A fitted model's guesses for known or invented materials (not simulated directly)

GaN/a-Tb0.6Si0.4O1.7 interface by ML-r2SCAN with hybrid band edges (remark: a learned potential made the glass; this method failed a lab check; 4f levels left out) → conduction band offset (insulator minus the semiconductor) 2.5 eV
Ga2BeO4(1 2 1) surface in Pnma, #62, from the bulk band edges by ML-HSE06 → ionization energy 9.0 eV
CaWO3F2 in Cmcm, O on F's site by ML-HSE06 (remark: further charges may be stable) → (+/0) donor level above the valence band 1.2 eV
Cr3GaSe6 in P3m1, #156 by ML-PBEsol → rigidity modulus 30 GPa